* rhombohedral rubidium perrhenate (RbReO4) [R3, rhombohedral]: ML-PBE0 (remark: without LO-TO splitting) highest zone-center phonon frequency 1020 cm-1
* hexagonal Ba3Cd5Si5Ge2O20 [P6_3, hexagonal]: ML-r²SCAN (remark: without LO-TO splitting) highest zone-center phonon frequency 1063 cm-1
* monoclinic Ba5Mo2Ni7 [Cc, monoclinic]: ML-r²SCAN (remark: without LO-TO splitting) highest zone-center phonon frequency 293 cm-1
* cubic Bi3AlO6 [Ia-3, cubic]: ML-r²SCAN0 (remark: without LO-TO splitting) highest zone-center phonon frequency 674 cm-1
* orthorhombic CsSm2CuSe4 [Cmcm, orthorhombic]: ML-r²SCAN+rVV10 (remark: without LO-TO splitting) highest zone-center phonon frequency 208 cm-1
* Li2GeSe3 [Cmc21]: ML-r²SCAN+rVV10 (remark: without LO-TO splitting) highest zone-center phonon frequency 383 cm-1
* rhombohedral CsV(BO3)2 [R-3, rhombohedral]: ML-r²SCAN (remark: without LO-TO splitting) highest zone-center phonon frequency 1355 cm-1
* Sc3ReO7 [Amm2]: ML-r²SCAN (remark: without LO-TO splitting) highest zone-center phonon frequency 809 cm-1
* triclinic La3O4(NO3) [P-1, triclinic]: ML-r²SCAN (remark: without LO-TO splitting) highest zone-center phonon frequency 1599 cm-1
* anticotunnite lithia: ML-r²SCAN (remark: without LO-TO splitting) highest zone-center phonon frequency 665 cm-1
* orthorhombic Co2GeO5 [Cmcm, orthorhombic]: ML-r²SCANh (remark: without LO-TO splitting) highest zone-center phonon frequency 836 cm-1
* CsAg2Te2 [Pnma]: ML-r²SCAN+rVV10 (remark: without LO-TO splitting) highest zone-center phonon frequency 168 cm-1
* hexagonal Ca3CuSn4Au [P6/mmm, hexagonal]: ML-r²SCAN (remark: without LO-TO splitting) highest zone-center phonon frequency 221 cm-1
* monoclinic KScGeTe3 [P2_1/m, monoclinic]: ML-r²SCAN+rVV10 (remark: without LO-TO splitting) highest zone-center phonon frequency 237 cm-1
* hexagonal Ba3MgTiWO9 [P6_3mc, hexagonal]: ML-HSE (remark: without LO-TO splitting) highest zone-center phonon frequency 856 cm-1
* Zn3RhO6 [R-3]: ML-r²SCAN (remark: without LO-TO splitting) highest zone-center phonon frequency 673 cm-1